Neural-network predictions for real and hypothetical materials (not first-principles results).

SnBSbTeN in No. 14 by ML-r2SCAN+rVV10 → estimated V(∂Eg^dir/∂V) 1.9 eV